{"formula": "Ta5V3S20", "sg": "Cm", "xc": "ML-r2SCAN+rVV10", "largest sphere-integrated spin magnetic moment [μB]": 1.2}
{"formula": "Cu2LuGaO4", "sg": "C2", "xc": "ML-r2SCAN meta-GGA", "elastic tensor component C12 [GPa]": 89}